Please note that all values here are machine-learned estimates of the indicated method's results, not actual calculations or measurements. Some random noise has been added.

The ML-predicted HSE06 data give the pair binding energy (neutral defects, energy cost of separating the pair) for indium substituting for aluminum complexed with antimony substituting for oxygen in θ-Al2O3 as about 0.25 eV.
This section concerns a nearest-neighbor Sc_i–N_i pair in α-tin(II) oxide, whose binding energy (positive if they attract) (between neutral defects) in ML-predicted HSE06 is 1.2 eV.
Applied to an antimony dopant on an oxygen site complexed with a bromine dopant on an oxygen site in ZnO (zinc oxide), ML-predicted HSE06 gives the binding energy for neutral pair from neutral constituents (positive = bound) as 1.00 eV.
Turning to a palladium interstitial defect next to titanium substituting for gallium in zinc-blende gallium antimonide (F-43m, No. 216), the ML-predicted HSE06 association energy for neutral pair from neutral constituents (positive = bound) amounts to about 1.05 eV.
The ML-predicted HSE06 number for the pair dissociation energy (energy needed to split the neutral pair into isolated neutral defects) of one hafnium atom in place of a host W atom with nitrogen occupying one S site as its nearest neighbour in single-layer WS2 is 0.7 eV.
When Pd at an interstitial site next to an O vacancy in alpha-quartz SiO₂ is treated with ML-predicted HSE06, the binding energy (energy released on pairing) for neutral pair from neutral constituents is 4.12 eV.
Question: For interstitial Ag next to interstitial vanadium in beta-Si3N4 (P63/m), what is the E$_b$ for neutral defects (> 0 is attractive) in ML-predicted HSE06? Answer: 0.9 eV.
What does ML-predicted HSE06 give for the pair binding energy (neutral defects, isolated defects minus complex) of a defect pair of a missing oxygen atom and a substitutional titanium impurity at the yttrium site in cubic Y2O3 (Ia-3)? about 0.7 eV.
If ML-predicted HSE06 is used for interstitial chlorine next to a niobium dopant on a boron site (Clᵢ–Nb_B) in zinc-blende boron nitride, the resulting binding energy for neutral pair from neutral constituents (positive = bound) is about 3.9 eV.
[ML-predicted HSE06] The pairing energy (positive if bound) for neutral pair from neutral constituents for a pair made of the Zn interstitial and the Ru interstitial in zinc-blende indium monophosphide (F-43m, cubic) is 1.3 eV.
According to ML-predicted HSE06, the binding energy (drop in energy from two distant neutral defects to one neutral pair) for zinc occupying one Te site adjacent to one carbon atom in place of a host Mo atom in single-layer MoTe2 equals 1.94 eV.
The ML-predicted HSE06 functional places the defect-pair binding energy (all species neutral, positive for attraction) for an extra tantalum atom on the monolayer immediately neighbouring an extra cobalt atom on the monolayer in single-layer WS2 at 2.5 eV.
